ML-PBEsol predicts that Sc₂In₃₃C₃O₃₀ (I4/mmm) has a heat of formation of -1.26 eV/atom.